Surrogate-model predictions

1. alpha-quartz SiO2, nearest-neighbor pair of a Na atom occupying a Si site and Ga replacing a Si atom: estimated HSE06 association energy for Ga_Si(-1) + Na_Si(-3) → Ga_Si–Na_Si(-4) -2.19 eV
2. zinc-blende GaAs, As_Ga-Cd_Ga complex: ML-predicted HSE06 (remark: shallow levels aren't counted) position of the 0/-1 level above the VBM 1.1 eV
3. polar orthorhombic HfO2, Fe on Hf's site next to interstitial O: surrogate HSE06 neutral-state association energy 0.52 eV
4. wurtzite GaN (P63mc), B on Ga's site next to interstitial Co: ML-HSE06 fixed-charge binding energy (q = +2) 0.95 eV
5. beta-Si3N4 (P63/m), Si_N substitutional defect as a nearest neighbour of one Li atom in an interstitial position: estimated HSE06 (remark: shallow levels aren't counted) location of ε(+2/0) above the valence band edge 2.4 eV
6. wurtzite BeO (P63mc), nearest-neighbour configuration of Ta occupying one Be site and interstitial Fe: ML-HSE06 energy released by the reaction Ta_Be(0) + Fe_i(0) → Ta_Be–Fe_i(0) 1.61 eV
7. 4H-SiC (P63mc), complex of Mg in place of one Si atom and Si at a C site: ML-predicted HSE06 pair binding energy for a Fermi level at mid-gap 0.3 eV
8. silicon, complex of the Au-on-Si substitution and one Fe atom in place of a host Si atom at nearest-neighbour separation: estimated HSE06 (remark: shallow levels aren't counted) +1/0 level below the conduction band minimum 0.86 eV
9. ZB InP, Al on the In sublattice paired with Fe at a site normally held by In at nearest-neighbour distance: ML-HSE06 association energy for Al_In(0) + Fe_In(-1) → Al_In–Fe_In(-1) -0.04 eV
10. bulk 2H-WS2, Na at an interstitial site and the Cu interstitial on neighbouring sites: ML-predicted HSE06 fixed-charge binding energy for Cu_i(0) + Na_i(+1) → Cu_i–Na_i(+1) 0.12 eV
11. germanium, P interstitial [+1]: ML-r2SCAN diffusion barrier 0.51 eV
12. θ-Al2O3, C substituting for O adjacent to Mg occupying one Al site: surrogate HSE06 binding energy (positive if they attract) (between neutral defects) 2.28 eV
13. rutile TiO2, nearest-neighbour configuration of the F_i defect and substitutional Ge on the Ti site: ML-estimated HSE06 association energy for Ge_Ti(0) + F_i(-1) → Ge_Ti–F_i(-1) -0.07 eV
14. h-BN (P63/mmc), B_N-Ta_B pair: ML-predicted HSE06 binding energy (positive if they attract) (B_N(0) + Ta_B(+2) → B_N–Ta_B(+2)) 1.65 eV
15. rutile SnO2, Zn atom occupying a Sn site beside a Li atom occupying a Sn site: surrogate HSE06 complex binding energy, Li_Sn(-2) + Zn_Sn(-2) → Li_Sn–Zn_Sn(-4) -0.86 eV
16. zinc-blende ZnS, substitutional Zr on the Zn site directly beside Ni at an interstitial site: ML-predicted HSE06 binding energy for E_F pinned at the valence band's top -1.6 eV
17. wurtzite AlN (P63mc), Ag on Al's site next to Be on Al's site: ML-predicted HSE06 energy released by the reaction Ag_Al(+1) + Be_Al(0) → Ag_Al–Be_Al(+1) 0.4 eV
18. HfZrO4 (Pc), migration of interstitial tantalum, ordered ferroelectric, charge +2: ML-r2SCAN migration barrier 2.32 eV
19. MgO (Fm-3m), Al on the Mg site paired with Ti replacing a Mg atom: ML-predicted HSE06 (remark: shallow levels aren't counted) depth of the +3/+2 level below the CBM 3.8 eV
20. cubic diamond (C), nearest-neighbor pair of a chromium interstitial and strontium on the carbon site: ML-estimated HSE06 binding energy for E_F pinned at mid-gap 4.82 eV
21. bixbyite In2O3 (Ia-3), K_In-K_i pair: estimated HSE06 (remark: shallow levels aren't counted) energy of the 0/-1 transition above the valence band top 0.69 eV
22. hexagonal La2O3, nearest-neighbour pair of substitutional Sr on the La site and P substituting for O: surrogate HSE06 pair binding energy at total charge -1 0.16 eV
23. baddeleyite (ZrO2), Al on Zr's site next to W on Zr's site: ML-HSE06 energy gain upon Al_Zr(-1) + W_Zr(+1) → Al_Zr–W_Zr(0) 0.41 eV
24. CdTe, +1 state of vacancy-mediated Ta_Cd (V_Cd partner), zinc-blende: ML-estimated r2SCAN migration energy 1.59 eV